Sc4AsSe4 (I4/m), point defect V_Se^{×}, Se-rich conditions / ML-r2SCAN meta-GGA / defect formation enthalpy ΔHf: 4.32 eV
FeAs3O6 (Cmmm), point defect V_O^{×}, O-rich conditions / ML-r²SCAN+U / defect formation enthalpy ΔHf: 2.75 eV
Ca3Se2S (Cc), point defect V_Ca^{×}, Ca-rich conditions / ML-r²SCAN+rVV10 / defect formation enthalpy ΔHf: 6.69 eV
KHf4Se8 (R-3m), point defect V_Se^{×}, Se-rich conditions / ML-r²SCAN+rVV10 / defect formation enthalpy ΔHf: 4.05 eV